GeO (space group No. 63) / ML-r2SCAN+rVV10 / hole mass: 0.51 m_e